MgIn9Ga2 [P4/mmm, #123] by ML-r²SCAN -> shear modulus μ 6 GPa